1. TiOs₃O₈ (Immm): ML-r2SCAN (remark: without LO-TO splitting) top zone-centre optical mode 747 1/cm
2. GdScFeP₂O₇ (P1): ML-r2SCAN (remark: without LO-TO splitting) top zone-centre optical mode 1010 1/cm
3. In₆Si₂₃Ge₃ (P2/m): ML-r2SCAN (remark: without LO-TO splitting) top zone-centre optical mode 484 1/cm
4. BaBeS₂ (R-3m): ML-r2SCAN (remark: without LO-TO splitting) top zone-centre optical mode 687 1/cm